Calculated results with some random noise added

We ran approximate HSE06 on a nearest-neighbor pair of a missing silicon atom and a germanium vacancy in zinc-blende SiGe (an ordered alloy) (remark: v_Ge–v_Si can rearrange into a lower defect; v_Ge(-2) can rearrange into a lower defect) and found that its binding energy (attraction positive) for v_Ge(-2) + v_Si(-1) → v_Ge–v_Si(-3) is 1.83 eV.
When Hf substituting for Al adjacent to Ca occupying one Al site in α-Al2O3 (space group R-3c) is calculated with approximate HSE06, the energy released by the reaction Ca_Al(+1) + Hf_Al(+1) → Ca_Al–Hf_Al(+2) is 0.06 eV.
We ran approximate HSE06 on the O interstitial and Ge substituting for Si side by side in beta-Si3N4 (space group P63/m) and found that its binding energy (positive if they attract) (between neutral defects) is 0.13 eV.
We ran approximate HSE06 on the H_i defect in the first coordination shell of an empty N lattice site in BN (space group F-43m) (remark: v_N–H_i can rearrange into a lower defect; v_N can rearrange into a lower defect) and found that its neutral-state association energy is 5.34 eV.
When a complex of a zirconium vacancy and interstitial hydrogen in m-ZrO2 is calculated with approximate HSE06 (remark: the host may rearrange around v_Zr–H_i(+1); the host may rearrange around v_Zr(0); v_Zr can rearrange into a lower defect), the binding energy (positive if they attract) (v_Zr(0) + H_i(+1) → v_Zr–H_i(+1)) is 1.01 eV.
When the first-neighbour pair formed by a vacant Si site and In on the Si sublattice in silicon is calculated with approximate HSE06, the binding energy for In_Si(-1) + v_Si(-1) → In_Si–v_Si(-2) is 1.74 eV.
We ran approximate HSE06 on O on N's site next to a vacancy of N in wurtzite AlN and found that its binding energy associated with O_N(+1) + v_N(0) → O_N–v_N(+1) is 0.32 eV.
We ran approximate HSE06 on the nearest-neighbour pair of Si on the Sc sublattice and N on the O sublattice in bixbyite Sc2O3 and found that its pair binding energy (N_O(0) + Si_Sc(+1) → N_O–Si_Sc(+1)) is 0.59 eV.
We ran approximate HSE06 on one H atom in an interstitial position paired with Y substituting for Hf at nearest-neighbour distance in hafnon, HfSiO4 and found that its binding energy for Y_Hf(-1) + H_i(+1) → Y_Hf–H_i(0) is 0.47 eV.
We ran approximate HSE06 on B at a site normally held by Ga and Mn substituting for Ga on neighbouring sites in wurtzite GaN and found that its pair binding energy at total charge 0 is 0.42 eV.
When nitrogen on the oxygen site next to a hydrogen atom at an interstitial site in cassiterite (SnO2) is calculated with approximate HSE06, the binding energy associated with N_O(-1) + H_i(+1) → N_O–H_i(0) is 2.2 eV.
We ran approximate HSE06 on Mg at a Si site paired with interstitial H in 4H-SiC and found that its binding energy for Mg_Si(0) + H_i(+1) → Mg_Si–H_i(+1) is 1.08 eV.
When the 1NN complex of the V_O defect with one Mg atom in place of a host In atom in bixbyite In2O3 is calculated with approximate HSE06, the neutral binding energy is 2.46 eV.
When S on As's site next to Si on In's site in In0.5Ga0.5As, with In and Ga in alternate (001) planes (the real alloy is mostly random) is calculated with approximate HSE06, the binding energy (positive if they attract) (between neutral defects) is -0.69 eV.
We ran approximate HSE06 on a complex of silicon replacing a gallium atom and the oxygen vacancy in crystalline InGaZnO4, with Ga and Zn ordered in rows and found that its binding energy associated with Si_Ga(+1) + v_O(+2) → Si_Ga–v_O(+3) is -0.32 eV.
We ran approximate HSE06 on Sn substituting for Hf next to Mg occupying one Hf site in monoclinic HfO2 and found that its binding energy in the neutral charge state is 0.27 eV.
When the P_Si-V_O complex in α-quartz SiO2 is calculated with approximate HSE06, the energy released by the reaction P_Si(-1) + v_O(0) → P_Si–v_O(-1) is 1.23 eV.
We ran approximate HSE06 on Mg on the Ga site beside Ca at a Ga site in β-Ga2O3 and found that its binding energy (positive if they attract) (Fermi level at mid-gap) is -0.58 eV.
When an oxygen vacancy beside aluminum in place of one hafnium atom in Hf0.5Zr0.5O2 in hafnia's polar orthorhombic form, with Hf and Zr in alternate (001) planes is calculated with approximate HSE06 (remark: the host may rearrange around Al_Hf(+1)), the binding energy at E_F = the host's own trapped hole's level is 0.78 eV.
We ran approximate HSE06 on substitutional Cl on the O sublattice next to a H_i interstitial in cuprite Cu2O and found that its binding energy (positive if they attract) (Cl_O(+1) + H_i(+1) → Cl_O–H_i(+2)) is 0.29 eV.
We ran approximate HSE06 on the first-neighbour pair formed by the F_O substitutional defect and Zr on the La sublattice in hexagonal La2O3 (remark: a level of F_O(0) may be missing; a level of Zr_La(0) may be missing) and found that its binding energy for all-neutral constituents is 1.48 eV.
We ran approximate HSE06 on one Mg atom in place of a host Al atom immediately neighbouring Mg substituting for Al in rhombohedral LaAlO3 (space group R-3c) (remark: the host may rearrange around Mg_Al–Mg_Al(0)) and found that its energy gain upon Mg_Al(0) + Mg_Al(0) → Mg_Al–Mg_Al(0) is 0.76 eV.
When beryllium in place of one carbon atom next to interstitial hydrogen in diamond is calculated with approximate HSE06, the pair binding energy for a Fermi level at mid-gap is 4.2 eV.
When the Mg_Ga substitutional defect in the first coordination shell of substitutional Mg on the Ga site in 3C-GaP is calculated with approximate HSE06, the complex binding energy with E_F at the valence band's top is 0.18 eV.
We ran approximate HSE06 on the nearest-neighbour configuration of the In-on-Zn substitution and H at an interstitial site in wurtzite ZnO and found that its binding energy (positive if they attract) (Fermi level at the conduction band's bottom) is -0.41 eV.
When the Hf_Y-H_i pair in cubic Y2O3 is calculated with approximate HSE06, the binding energy (attraction positive) for Hf_Y(0) + H_i(-1) → Hf_Y–H_i(-1) is 0.05 eV.